amorphous SiO2/HfO2 with an oxide layer of 75% Sc and 25% Zr by ML-DFT (r2SCAN) (remark: a learned potential made the glass; this method failed a lab check; the HfO2 is largely crystalline) => Vt shift -0.099 V
(La,Ta)Ox-inserted amorphous SiO₂/HfO₂ (inserted cations: 50% La, 50% Ta) by ML-DFT (r2SCAN) (remark: a learned potential made the glass; this method failed a lab check; the HfO2 is largely crystalline) => Vt shift -0.363 V
amorphous SiO₂/HfO₂ with a dipole layer of Ga oxide by ML-DFT (r2SCAN) (remark: a learned potential made the glass; this method failed a lab check; the HfO2 is largely crystalline) => Vt shift 0.134 V
amorphous SiO2/HfO2 with an oxide layer of 75% Ti and 25% Sr by ML-DFT (r2SCAN) (remark: a learned potential made the glass; this method failed a lab check; the HfO2 is largely crystalline) => Vt shift -0.395 V
(Ca,Zr)Ox-inserted amorphous SiO₂/HfO₂ (inserted cations: 50% Ca, 50% Zr) by ML-DFT (r2SCAN) (remark: a learned potential made the glass; this method failed a lab check; the HfO2 is largely crystalline) => Vt shift -0.494 V
(Na,Mg)Ox-inserted amorphous SiO₂/HfO₂ (inserted cations: 75% Na, 25% Mg) by ML-DFT (r2SCAN) (remark: a learned potential made the glass; this method failed a lab check; the HfO2 is largely crystalline) => Vt shift -1.325 V
amorphous SiO2/HfO2 with an oxide layer of 75% La and 25% Sc by ML-DFT (r2SCAN) (remark: a learned potential made the glass; this method failed a lab check; the HfO2 is largely crystalline) => Vt shift -0.540 V
(Al,Rb)Ox-inserted amorphous SiO₂/HfO₂ (inserted cations: 50% Al, 50% Rb) by ML-DFT (r2SCAN) (remark: a learned potential made the glass; this method failed a lab check; the HfO2 is largely crystalline) => Vt shift -1.023 V
(Th,Ti)Ox-inserted amorphous SiO₂/HfO₂ (inserted cations: 50% Th, 50% Ti) by ML-DFT (r2SCAN) (remark: a learned potential made the glass; this method failed a lab check; the HfO2 is largely crystalline) => Vt shift -0.218 V
(Ra,La)Ox-inserted amorphous SiO₂/HfO₂ (inserted cations: 75% Ra, 25% La) by ML-DFT (r2SCAN) (remark: a learned potential made the glass; this method failed a lab check; the HfO2 is largely crystalline) => Vt shift -1.025 V
(Tb,Zr)Ox-inserted amorphous SiO₂/HfO₂ (inserted cations: 75% Tb, 25% Zr) by ML-DFT (r2SCAN) (remark: a learned potential made the glass; this method failed a lab check; the HfO2 is largely crystalline) => Vt shift -0.332 V
(Nd,V)Ox-inserted amorphous SiO₂/HfO₂ (inserted cations: 50% Nd, 50% V) by ML-DFT (r2SCAN) (remark: a learned potential made the glass; this method failed a lab check; the HfO2 is largely crystalline) => Vt shift -0.335 V
(Tb,Li)Ox-inserted amorphous SiO₂/HfO₂ (inserted cations: 75% Tb, 25% Li) by ML-DFT (r2SCAN) (remark: a learned potential made the glass; this method failed a lab check; the HfO2 is largely crystalline) => Vt shift -0.589 V
amorphous SiO2/HfO2 with an oxide layer of 75% Al and 25% Ti by ML-DFT (r2SCAN) (remark: a learned potential made the glass; this method failed a lab check; the HfO2 is largely crystalline) => Vt shift 0.170 V
(Ge,Na)Ox-inserted amorphous SiO₂/HfO₂ (inserted cations: 50% Ge, 50% Na) by ML-DFT (r2SCAN) (remark: a learned potential made the glass; this method failed a lab check; the HfO2 is largely crystalline) => Vt shift -0.867 V
amorphous SiO2/HfO2 with an oxide layer of 50% In and 50% Sn, at 3.6×10¹⁴ cations/cm² by ML-DFT (r2SCAN) (remark: a learned potential made the glass; this method failed a lab check; the HfO2 is largely crystalline) => Vt shift -0.083 V
amorphous SiO2/HfO2 with an oxide layer of 50% V and 50% Zr by ML-DFT (r2SCAN) (remark: a learned potential made the glass; this method failed a lab check; the HfO2 is largely crystalline) => Vt shift -0.164 V
a-SiO₂/a-HfO₂ (Zr oxide layer, 10.9×10¹⁴ cations cm⁻²) by ML-DFT (r2SCAN) (remark: a learned potential made the glass; this method failed a lab check; the HfO2 is largely crystalline) => Vt shift -0.091 V
amorphous SiO2/HfO2 with an oxide layer of P, at 10.9×10¹⁴ cations/cm² by ML-DFT (r2SCAN) (remark: a learned potential made the glass; this method failed a lab check; the HfO2 is largely crystalline) => Vt shift -0.478 V
amorphous SiO2/HfO2 with an oxide layer of 75% U and 25% Tb by ML-DFT (r2SCAN) (remark: a learned potential made the glass; this method failed a lab check; the HfO2 is largely crystalline) => Vt shift -0.191 V
(La,Sn)Ox-inserted amorphous SiO₂/HfO₂ (inserted cations: 50% La, 50% Sn) by ML-DFT (r2SCAN) (remark: a learned potential made the glass; this method failed a lab check; the HfO2 is largely crystalline) => Vt shift -0.366 V
(Lu,Ta)Ox-inserted amorphous SiO₂/HfO₂ (inserted cations: 75% Lu, 25% Ta) by ML-DFT (r2SCAN) (remark: a learned potential made the glass; this method failed a lab check; the HfO2 is largely crystalline) => Vt shift -0.140 V
(Ti,Ge)Ox-inserted amorphous SiO₂/HfO₂ (inserted cations: 75% Ti, 25% Ge) by ML-DFT (r2SCAN) (remark: a learned potential made the glass; this method failed a lab check; the HfO2 is largely crystalline) => Vt shift -0.081 V
(Ce,Gd)Ox-inserted amorphous SiO₂/HfO₂ (inserted cations: 50% Ce, 50% Gd) by ML-DFT (r2SCAN) (remark: a learned potential made the glass; this method failed a lab check; the HfO2 is largely crystalline) => Vt shift -0.475 V